{"compound": "Al2O3–AlMo interface, with 4.5 interfacial O atoms per nm²", "method": "ML-r2SCAN meta-GGA", "remark": "a learned potential made the glass; this method failed a lab check", "effective work function [eV]": 4.11}
{"compound": "crystalline Mo3VC4 on amorphous Al2O3", "method": "ML-r2SCAN meta-GGA", "remark": "a learned potential made the glass; this method failed a lab check", "effective work function [eV]": 4.29}
{"compound": "amorphous Zr-Zn-Mg-O (cation ratio Zr:Zn:Mg = 48:43:9)", "method": "ML-r2SCAN meta-GGA", "remark": "a learned potential made the glass", "static dielectric constant": 19.2}
{"compound": "rhombohedral LiCoO2(0001) covered by orthorhombic PdS2(001), coincidence cell 2", "method": "ML-r2SCAN+rVV10", "remark": "this method failed a lab check", "work of separation [J/m²]": 0.64}
{"compound": "GaAlSb2", "space_group": "P-4m2", "system": "Al migration by the vacancy mechanism, charge: 3, path: the easiest", "method": "ML-r2SCAN+rVV10 on a learned potential's paths", "migration barrier [eV]": 1.76}
{"compound": "KAsP2O7", "space_group": "P21/c, no. 14", "method": "ML-r2SCAN meta-GGA", "estimated band gap [eV]": 5.37}
{"compound": "R-3m CuCrO2(11-20) on P63/mmc MoSe2(0001)", "method": "ML-r2SCAN+rVV10", "remark": "this method failed a lab check", "work of separation [J/m²]": 0.52}
{"compound": "MgAlCrO4 (001) surface", "space_group": "P1, no. 1", "method": "ML-r2SCAN meta-GGA", "ionization energy [eV]": 5.01}